crystal, symmetry, system, functional, remark, result
BaYb2Bi2, P-3m1, Te on Bi's site, ML-hybrid DFT (HSE06), further charges may be stable, (+/0) donor level above the valence band 0.76 eV
(123)-oriented Zr6RhZn5 surface, Immm, -, ML-DFT (r2SCAN), -, energy of fluorine adsorption with the regularized-restored SCAN (r²SCAN) functional -2.67 eV
K2CdGe2O6, C2221, -, ML-DFT (r2SCAN), -, hole effective mass mh* 4.6 mₑ
a-Ga5Sb51Se44, -, -, ML-r2SCAN+rVV10, a learned potential made the glass, modulus of elasticity 24.7 GPa
RbSbWS3O3, I-4m2, -, ML-DFT (r2SCAN), -, mean κ_lat at 300 K with no phonon–isotope scattering (r2SCAN phonon BTE) 0.93 W m⁻¹ K⁻¹
Hf3Ru on amorphous Al2O3, -, -, ML-DFT (r2SCAN), a learned potential made the glass; this method failed a lab check, WF_eff 3.68 eV
(110)-oriented Co2MoSi surface, Pnma, -, ML-DFT (r2SCAN), -, work function φ 4.76 eV
Na2CoV2O7, P-421m, -, ML-r2SCAN+U, -, predicted bandgap energy 2.66 eV
P, Cmce, Ta at infinite dilution, ML-r2SCAN+rVV10, -, ΔH_sol (elemental solute reference) 0.56 eV
(001)-oriented Au5Be4P surface, P4/mmm, -, ML-RPBE, -, H adsorption energy (RPBE) 0.01 eV
AgHF2, P4/mbm, -, ML-DFT (r2SCAN), -, static εr 8.2
a-Ga10Sb25Se65, -, -, ML-DFT (r2SCAN), a learned potential made the glass, total dielectric constant (electronic + ionic) 22.7